Surrogate-model predictions

Within ML-predicted r2SCAN+rVV10, RbAu(100) (Pm-3m)/BeS(110) (F-43m) is found to have a separation work of 0.58 J m-2.
Within ML-predicted r2SCAN+rVV10, MoO2(10-1) (P21/c)/MoSe2(0001) (P63/mmc) (remark: this method failed a lab check: work of separation) is found to have a separation work of 0.31 J m-2.
HfIr3(110) (Pm-3m)/ZrSi(111) (Cmcm) was studied in ML-predicted r2SCAN+rVV10, where its separation work equals 4.55 J m-2.
Within ML-predicted r2SCAN+rVV10, Pnma SrHfO3(101) on Pa-3 PtP2(100) is found to have a separation work of 1.43 J m-2.
Within ML-predicted r2SCAN+rVV10, Y4C5(110) (Pbam)/NiSi2(111) (Fm-3m) is found to have a separation work of 2.2 J m-2.
PrMg(100) (Pm-3m)/ThTe(111) (Pm-3m) was studied in ML-predicted r2SCAN+rVV10, where its separation work equals 1.71 J m-2.
Within ML-predicted r2SCAN+rVV10, Ir3Ge7(100) (Im-3m)/NbSe2(0001) (P63/mmc) is found to have a separation work of 0.99 J m-2.
Mo2C(101) (Pbcn)/La2O2S(0001) (P-3m1) was studied in ML-predicted r2SCAN+rVV10 (remark: this method failed a lab check: work of separation), where its separation work equals 1.86 J m-2.
Within ML-predicted r2SCAN+rVV10, Sb(0001) (R-3m)/HgIn(10-14) (R-3m) is found to have a separation work of 0.63 J m-2.
Tl(0001) on Mo2C(111) (ζ-Fe2N structure) was studied in ML-predicted r2SCAN+rVV10 (remark: this method has passed no lab check, and failed one on pairs that react), where its ideal work of separation (W_sep) equals 1.93 J m-2.
Si2N2O(100) (Cmc21)/Sr3P2O8(01-12) (R-3m) was studied in ML-predicted r2SCAN+rVV10, where its separation work equals 2.18 J m-2.
Pm-3n Mo3Si(111) on P-62m CaAgP(0001) was studied in ML-predicted r2SCAN+rVV10 (remark: this method failed a lab check: work of separation), where its separation work equals 1.84 J m-2.